Estimated by a model fitted to DFT

{"formula": "Ta(110) on a Sb2O3(100) substrate", "xc": "ML-predicted r2SCAN+rVV10", "remark": "this method failed a lab check: a work of adhesion's change between two substrates", "interfacial cleavage energy [J m⁻²]": 0.8}
{"formula": "Fm-3m Pt(100) on P-3m1 Nd2O2S(0001)", "xc": "ML-predicted r2SCAN+rVV10", "remark": "this method failed a lab check: work of separation", "work of separation (WoS) [J m⁻²]": 1.7}
{"formula": "LaRh(001)/CaTi2O4(001) stack", "xc": "ML-predicted r2SCAN+rVV10", "work of separation (WoS) [J m⁻²]": 1.7}
{"formula": "HoRh(111)/Ta2B(001) stack", "xc": "ML-predicted r2SCAN+rVV10", "work of separation (WoS) [J m⁻²]": 4.3}
{"formula": "RuAl(110)/TbTe(100) stack", "xc": "ML-predicted r2SCAN+rVV10", "work of separation (WoS) [J m⁻²]": 2.1}
{"formula": "Ag(111)/SnNb2O6(100) stack", "xc": "ML-predicted r2SCAN+rVV10", "remark": "this method failed a lab check: work of separation", "work of separation (WoS) [J m⁻²]": 0.6}
{"formula": "VH2(111)/Nb3Sn(111) stack", "xc": "ML-predicted r2SCAN+rVV10", "work of separation (WoS) [J m⁻²]": 2.7}
{"formula": "Ag(111)/ScNiBi(110) stack", "xc": "ML-predicted r2SCAN+rVV10", "remark": "this method failed a lab check: work of separation", "work of separation (WoS) [J m⁻²]": 1.7}
{"formula": "Pm-3m CoAl(110) on Fm-3m ScSe(100)", "xc": "ML-predicted r2SCAN+rVV10", "work of separation (WoS) [J m⁻²]": 1.9}
{"formula": "Ir3Si(001)/BaO2(110) stack", "xc": "ML-predicted r2SCAN+rVV10", "remark": "this method failed a lab check: work of separation", "work of separation (WoS) [J m⁻²]": 1.1}
{"formula": "Hf(0001)/K(111) stack", "xc": "ML-predicted r2SCAN+rVV10", "work of separation (WoS) [J m⁻²]": 1}
{"formula": "Fm-3m Al(111) on P-3m1 BaMg2Bi2(0001)", "xc": "ML-predicted r2SCAN+rVV10", "remark": "this method failed a lab check: work of separation", "work of separation (WoS) [J m⁻²]": 0.9}
{"formula": "TiW(111) [bcc (111)]/Cu3Al(100) stack", "xc": "ML-predicted r2SCAN+rVV10", "work of separation (WoS) [J m⁻²]": 3.5}
{"formula": "Rh(110)/LaCuOS(101) stack", "xc": "ML-predicted r2SCAN+rVV10", "remark": "this method failed a lab check: work of separation", "work of separation (WoS) [J m⁻²]": 2.1}
{"formula": "TiN(100)/NbC(100) stack", "xc": "ML-predicted r2SCAN+rVV10", "work of separation (WoS) [J m⁻²]": 1.3}
{"formula": "GaP(110)/AgI(100) stack", "xc": "ML-predicted r2SCAN+rVV10", "work of separation (WoS) [J m⁻²]": 0.4}
{"formula": "Nb2B3(010)/Hf(10-11) stack", "xc": "ML-predicted r2SCAN+rVV10", "work of separation (WoS) [J m⁻²]": 4.5}
{"formula": "tetragonal HfO2(100)/Se(10-10) stack", "xc": "ML-predicted r2SCAN+rVV10", "work of separation (WoS) [J m⁻²]": 0.4}
{"formula": "Pt3Ge2(101)/LaNi2(100) stack", "xc": "ML-predicted r2SCAN+rVV10", "work of separation (WoS) [J m⁻²]": 2.8}
{"formula": "Cd(0001)/Ge(111) stack", "xc": "ML-predicted r2SCAN+rVV10", "remark": "this method failed a lab check: work of separation", "work of separation (WoS) [J m⁻²]": 1.4}
{"formula": "ZrRu(100)/PdSe2(001) stack", "xc": "ML-predicted r2SCAN+rVV10", "remark": "this method failed a lab check: work of separation", "work of separation (WoS) [J m⁻²]": 3.2}
{"formula": "hexagonal MoTe2(0001)/TbNiSb(110) stack", "xc": "ML-predicted r2SCAN+rVV10", "work of separation (WoS) [J m⁻²]": 0.8}
{"formula": "Ru(10-10)/Ti(0001) stack", "xc": "ML-predicted r2SCAN+rVV10", "work of separation (WoS) [J m⁻²]": 6.1}
{"formula": "NbAs(101)/Pd3P2S8(0001) stack", "xc": "ML-predicted r2SCAN+rVV10", "remark": "this method failed a lab check: work of separation", "work of separation (WoS) [J m⁻²]": 1.7}
{"formula": "Mo(110)/SrMg2As2(10-11) stack", "xc": "ML-predicted r2SCAN+rVV10", "remark": "this method failed a lab check: work of separation", "work of separation (WoS) [J m⁻²]": 1.6}
{"formula": "CoGa(110)/SrHfO3(101) stack", "xc": "ML-predicted r2SCAN+rVV10", "remark": "this method failed a lab check: work of separation", "work of separation (WoS) [J m⁻²]": 1.4}
{"formula": "HfN(100)/Pd5B2(201) stack", "xc": "ML-predicted r2SCAN+rVV10", "work of separation (WoS) [J m⁻²]": 3}
{"formula": "BaH2(100)/K2PtCl4(111) stack", "xc": "ML-predicted r2SCAN+rVV10", "work of separation (WoS) [J m⁻²]": 0.4}
{"formula": "Co2FeAl(111)/TiS3(10-1) stack", "xc": "ML-predicted r2SCAN+rVV10", "remark": "this method failed a lab check: work of separation", "work of separation (WoS) [J m⁻²]": 2.8}
{"formula": "Pd3B(001)/TaB(111) stack", "xc": "ML-predicted r2SCAN+rVV10", "work of separation (WoS) [J m⁻²]": 4.1}
{"formula": "Pbam Ca2SnO4(101) on P63/mmc TlInS2(0001)", "xc": "ML-predicted r2SCAN+rVV10", "work of separation (WoS) [J m⁻²]": 0.4}
{"formula": "Ag(100)/Cu2O(110) stack", "xc": "ML-predicted r2SCAN+rVV10", "remark": "this method failed a lab check: work of separation", "work of separation (WoS) [J m⁻²]": 1.8}